Estimates, from a fitted model

For each compound: ML-estimated band gap [eV]; ML-estimated thermal conductivity [W/mK]; ML-estimated heat of formation [eV/atom]; ML-estimated electronic dielectric constant
H4Pb3C4Br3.99Cl0.01O4: 3.72 0.9 -0.73 4.1
Dy0.15Er0.85S2Ag [#109]: 2.28 0.78 -1.50 6.4
iron cadmium tin telluride Fe2CdSnTe4: 0.67 1.3 -0.22 14
Sr2.5Ca2.5Ta4O15: 4.25 1.5 -3.31 4.0
rubidium indium copper selenide Rb2In3CuSe6: 1.59 0.74 -0.88 5.3
gadolinium gallium sulfide GdGaS3 [#63]: 2.49 1.4 -1.63 6.7
potassium cesium zinc phosphide K0.02Cs0.98ZnP: 1.56 2.2 -0.54 7.1
GdH2BrO5: 4.95 1.4 -1.41 3.3